Surrogate-model predictions

| formula | symmetry | system | method | remark | result |
|---|---|---|---|---|---|
| cubic Sc2O3 | - | complex of a Cd atom occupying a Sc site and an O vacancy | surrogate HSE06 | shallow levels aren't counted | ε(+2/+1) above the valence band maximum 0.48 eV |
| germanium | - | nearest-neighbor pair of a Li interstitial and S in place of one Ge atom | ML-estimated HSE06 | - | binding energy (positive if they attract) (between neutral defects) 0.61 eV |
| zinc-blende GaP | F-43m | chlorine replacing a phosphorus atom next to magnesium at a gallium site | ML-HSE06 | shallow levels aren't counted | E(+1/0) − E_VBM 1.76 eV |
| Cu2O | - | N_i [+3], cuprite | ML-HSE06 | - | diffusion barrier 1.08 eV |
| C | Fd-3m | single Mg atom replacing C and the Li-on-C substitution on neighbouring sites | ML-predicted HSE06 | - | binding energy associated with Li_C(-1) + Mg_C(-1) → Li_C–Mg_C(-2) 5.95 eV |
| c-BN | - | nearest-neighbour pair of Be substituting for B and Se at a site normally held by N | ML-predicted HSE06 | shallow levels aren't counted | +1/0 level, VBM-referenced 0.13 eV |
| tungstenite (WS2) | P63/mmc | C substituting for W next to C in place of one W atom | surrogate HSE06 | shallow levels aren't counted | 0/-1 ionization level above the VBM 0.41 eV |
| 3C-SiC | - | Cr interstitial [0] | ML-estimated HSE06 | - | migration barrier 3.25 eV |